- In-Ni-Mo-Pd compound InNiMo3Pd19 [P1], (01-1) face: ML-RPBE DFT (RPBE) adsorption energy for H* -0.45 eV
- Sr3ZnCo2P4 (strontium zinc cobalt phosphide) [Cm], (201) face: an ML model of the study of adsorption in HSE06+D4 (starting from r2SCAN's structures) adsorption energy of hydrogen from HSE06 with the D4 dispersion correction -0.43 eV
- As5Se4 [P21/c], (10-2) surface: ML-RPBE DFT (RPBE) adsorption energy for H* 0.55 eV
- (11-20) Sn6GeO8 surface [P6_3mc]: ML-RPBE H2O adsorption energy using the revised PBE functional of Hammer, Hansen and Nørskov -0.52 eV
- (11-20) N2SnMo2 surface [R-3m]: ML-RPBE DFT (RPBE) adsorption energy for S* -1.59 eV
- Sc-Pd compound ScPd3 [Pm-3m], (111) face: ML-RPBE DFT (RPBE) adsorption energy for O* 0.18 eV
- SnCuB4 [Pbam], (211) surface: ML-RPBE CO adsorption energy using the revised PBE functional of Hammer, Hansen and Nørskov -1.02 eV
- Zr2IrSi2 (zirconium iridium silicide) [Immm], (110) face: ML-RPBE DFT (RPBE) adsorption energy for S* -2.30 eV
- SrRuRhSb2 (strontium ruthenium rhodium antimonide) [I-4m2], (001) face: an ML model of the study of adsorption in HSE06 (starting from r2SCAN's structures) E_ads(H) from HSE06 0.04 eV
- Ca-La-Cu-Zn compound CaLaCuZn [F-43m], (110) face: ML-RPBE CO adsorption energy using the revised PBE functional of Hammer, Hansen and Nørskov -1.18 eV
- Co-Ir-Pt compound CoIr2Pt [P4mm], (001) face: ML-RPBE DFT (RPBE) adsorption energy for H* -0.30 eV
- (101) η-diiron carbide surface: an ML model of the study of adsorption in HSE06+D4 (starting from r2SCAN's structures) adsorption energy of fluorine from HSE06 with the D4 dispersion correction -0.55 eV
- SrMnGe2 (strontium manganese germanide) [P2_1/m], (001) face: ML-RPBE CO adsorption energy using the revised PBE functional of Hammer, Hansen and Nørskov -0.61 eV
- GdRu2Ge2 [I4/mmm], (213) surface: ML-RPBE DFT (RPBE) adsorption energy for N* -0.26 eV
- Fe2As3 [R-3c], (10-11) surface: ML-r²SCAN CO adsorption energy (r2SCAN) -1.39 eV
- Li-Pd-Zn compound LiPd6Zn2 [P4_2/mnm], (110) face: ML-RPBE DFT (RPBE) adsorption energy for N* 0.78 eV
- La3Zr3Cu5S12 (lanthanum zirconium copper sulfide) [Pnma], (211) face: ML-RPBE DFT (RPBE) adsorption energy for O* -0.53 eV
- IrMg(CO3)2 [Pmc21], (010) surface: an ML model of the study of adsorption in HSE06+D4 (starting from r2SCAN's structures) HSE06-D4 adsorption energy of CO -1.45 eV
- La-Au-Zn-Al compound La2AuZn4Al3 [P-4m2], (001) face: ML-r²SCAN CO adsorption energy (r2SCAN) -1.52 eV
- (110) zinc-blende SnSi surface: ML-RPBE DFT (RPBE) adsorption energy for H* -0.28 eV
- Ag2InScO4 [P-3m1], (10-10) surface: ML-RPBE CO adsorption energy using the revised PBE functional of Hammer, Hansen and Nørskov -0.22 eV
- Ti-Nb-Mo compound Ti4Nb3Mo2 [P-1], (111) face: ML-RPBE HCOO adsorption energy using the revised PBE functional of Hammer, Hansen and Nørskov -3.02 eV
- (101) nickel subsulfide surface [P-42_1m]: an ML model of the study of adsorption in HSE06 (starting from r2SCAN's structures) E_ads(H) from HSE06 -0.08 eV
- (11-20) Os3MoTc6V8Al surface [P3]: ML-RPBE DFT (RPBE) adsorption energy for H* -0.78 eV
- Ca2NpO6 (calcium neptunium oxide) [C2/m], (11-1) face: an ML model of the study of adsorption in HSE06+D4 (starting from r2SCAN's structures) adsorption energy of hydrogen from HSE06 with the D4 dispersion correction -1.88 eV
- HfZnScAs (hafnium zinc scandium arsenide) [P4/nmm], (112) face: an ML model of the study of adsorption in HSE06+D4 (starting from r2SCAN's structures) HSE06-D4 adsorption energy of CO -2.67 eV
- Ba-Ir-Bi compound BaIrBi3 [Pmn2_1], (103) face: ML-RPBE DFT (RPBE) adsorption energy for H* -0.09 eV
- CaPd9Bi2 [P4/mmm], (112) surface: ML-RPBE DFT (RPBE) adsorption energy for C* 2.46 eV
- Pt-Co compound Pt6Co23 [Fm-3m], (100) face: ML-r²SCAN ΔE_Cl* (r2SCAN) -1.66 eV
- Rh-Cu compound Rh3Cu [R-3m], (0001) face: ML-r²SCAN NH3 adsorption energy (r2SCAN) -0.95 eV
- Mg3Cu3Ga8 [Immm], (010) surface: ML-r²SCAN ΔE_H* (r2SCAN) -0.16 eV
- Mg2Ir5ZnB2 (magnesium iridium zinc boride) [P4/mbm], (101) face: ML-RPBE DFT (RPBE) adsorption energy for O* -0.21 eV